Task: estimate the ML-r2SCAN and r2SCAN+rVV10 result for Cs2KInBi2 in C2/m.
Answer: electronic dielectric constant 8.3

Task: estimate the ML-DFT (r2SCAN) result for CuAuInGaO4 in P21/m.
Answer: r2SCAN high-frequency relative permittivity 6.05

Task: estimate the ML-hybrid DFT (HSE06) result for BaCa3Ti4O12 in Pm.
Answer: electronic dielectric constant 4.97

Q: What does ML-hybrid DFT (HSE06) give for AgGaSnTe4 in I-4?
A: The electronic dielectric constant is 9.8.

Task: estimate the ML-DFT (r2SCAN) result for trifluorosulfonium tetrafluoroborate in Cmc21.
Answer: r2SCAN high-frequency relative permittivity 1.92

Task: estimate the ML-hybrid DFT (HSE06) result for FeNiOF3 in Pnma.
Answer: electronic dielectric constant 3.09

Q: What does ML-hybrid DFT (HSE06) give for calcium hydroxybromide in P63mc?
A: The electronic dielectric constant is 2.94.

Task: estimate the ML-hybrid DFT (HSE06) result for UOI in C2/m.
Answer: electronic dielectric constant 5.52

Q: What does ML-DFT (r2SCAN) give for LaTa3O9 in Pnma?
A: The electronic dielectric constant is 5.11.

Q: What does ML-r2SCAN and r2SCAN+rVV10 give for TlYTe2 in R-3m?
A: The electronic dielectric constant is 8.8.

Q: What does ML-HSEsol give for Cu3TaTe3S in R3m?
A: The electronic dielectric constant is 7.27.

Task: estimate the ML-hybrid DFT (HSE06) result for MgCd2Se3 in Cmc21.
Answer: electronic dielectric constant 5.24

Q: What does ML-DFT (r2SCAN) give for PtGe3P2 in P1?
A: The r2SCAN high-frequency relative permittivity is 21.1.

Task: estimate the ML-HSE06, on the structure from r2SCAN+U result for ZrSn2Mo3PbO14 in R3m.
Answer: high-frequency dielectric constant (HSE06) 4.56

Q: What does ML-hybrid DFT (HSE06) give for Li5BiMo3S7 in C2?
A: The electronic dielectric constant is 9.5.

Q: What does ML-hybrid DFT (HSE06) give for sodium orthotitanate in Cmcm?
A: The electronic dielectric constant is 2.60.